Machine-learning estimates, not calculations

Crystal	Space group	Case	Theory	Remark	Result
monoclinic hafnium oxide	-	C–Co complex ($\mathrm{C_{Hf}}$–$\mathrm{Co_{i}}$)	ML-HSE06 hybrid DFT	-	E$_{b}$ ($\mathrm{C_{Hf}}^{4-}$ + $\mathrm{Co_{i}}^{0}$ → ($\mathrm{C_{Hf}}$–$\mathrm{Co_{i}}$)$^{4-}$, energy cost of separating the pair) 2.72 eV
BN	F-43m	As on B's site next to Hf on B's site	surrogate HSE06 hybrid DFT	-	E$_{b}$ ($\mathrm{As_{B}}^{0}$ + $\mathrm{Hf_{B}}^{0}$ → ($\mathrm{As_{B}}$–$\mathrm{Hf_{B}}$)$^{0}$, energy cost of separating the pair) 1.19 eV
4H-SiC	P63mc	Au on Si's site next to P on Si's site	surrogate HSE06 hybrid DFT	shallow levels aren't counted	(+/0) CTL above the VBM 0.43 eV
β-silicon nitride	-	Fe–O complex ($\mathrm{Fe_{Si}}$–$\mathrm{O_{i}}$)	ML-estimated HSE06 hybrid DFT	-	E$_{b}$ ($\mathrm{Fe_{Si}}^{-}$ + $\mathrm{O_{i}}^{0}$ → ($\mathrm{Fe_{Si}}$–$\mathrm{O_{i}}$)$^{-}$, energy cost of separating the pair) 0.57 eV
rutile germanium dioxide	No. 136	N–K complex ($\mathrm{N_{O}}$–$\mathrm{K_{i}}$)	ML-HSE06 hybrid DFT	shallow levels aren't counted	(6+/4+) CTL above the VBM 0.08 eV
zinc telluride (ZnTe)	-	vacancy-assisted diffusion of substitutional Fe on Zn sites, -3 charge state	ML-predicted HSE06 hybrid DFT	-	migration barrier 1.24 eV
α-Al2O3	R-3c	Ca on Al's site next to Sn on Al's site	surrogate HSE06 hybrid DFT	-	E$_{b}$ ($\mathrm{Ca_{Al}}^{+}$ + $\mathrm{Sn_{Al}}^{+}$ → ($\mathrm{Ca_{Al}}$–$\mathrm{Sn_{Al}}$)$^{2+}$, energy cost of separating the pair) -0.04 eV
monoclinic zirconia	-	Mg–Sn complex ($\mathrm{Mg_{Zr}}$–$\mathrm{Sn_{Zr}}$)	surrogate HSE06 hybrid DFT	-	E$_{b}$ (neutral pair from neutral constituents, energy cost of separating the pair) 0.32 eV
zinc selenide (ZnSe)	-	F–H complex ($\mathrm{F_{i}}$–$\mathrm{H_{i}}$)	surrogate HSE06 hybrid DFT	-	E$_{b}$ (neutral pair from neutral constituents, energy cost of separating the pair) 2.92 eV
cubic yttrium oxide	No. 206	Al–C complex ($\mathrm{Al_{Y}}$–$\mathrm{C_{i}}$)	estimated HSE06 hybrid DFT	-	E$_{b}$ ($\mathrm{Al_{Y}}^{0}$ + $\mathrm{C_{i}}^{0}$ → ($\mathrm{Al_{Y}}$–$\mathrm{C_{i}}$)$^{0}$, energy cost of separating the pair) 1.19 eV
A-type lanthanum oxide	-	Mn–Zr complex ($\mathrm{Mn_{La}}$–$\mathrm{Zr_{La}}$)	estimated HSE06 hybrid DFT	shallow levels aren't counted	(2-/3-) CTL below the CBM 0.39 eV
bixbyite indium oxide	-	Li–Zr complex ($\mathrm{Li_{In}}$–$\mathrm{Zr_{In}}$)	estimated HSE06 hybrid DFT	shallow levels aren't counted	(0/-) CTL below the CBM 1.73 eV
monoclinic HZO (HfZrO$_{4}$)	No. 7	Be–Ca complex ($\mathrm{Be_{Hf}}$–$\mathrm{Ca_{Hf}}$), ordered alloy structure	surrogate HSE06 hybrid DFT	-	E$_{b}$ ($\mathrm{Be_{Hf}}^{0}$ + $\mathrm{Ca_{Hf}}^{0}$ → ($\mathrm{Be_{Hf}}$–$\mathrm{Ca_{Hf}}$)$^{0}$, energy cost of separating the pair) 1.76 eV
2H-tungsten disulfide	-	Te–Zr complex ($\mathrm{Te_{S}}$–$\mathrm{Zr_{W}}$)	ML-predicted HSE06 hybrid DFT	shallow levels aren't counted	(-/2-) CTL above the VBM 0.61 eV
orthorhombic nickel monosilicide	No. 62	F hopping between interstitial positions	ML-r2SCAN meta-GGA	-	migration barrier 0.55 eV
gallium arsenide (GaAs)	-	Ag–Cd complex ($\mathrm{Ag_{Ga}}$–$\mathrm{Cd_{Ga}}$)	surrogate HSE06 hybrid DFT	shallow levels aren't counted	(0/-) CTL below the CBM 1.24 eV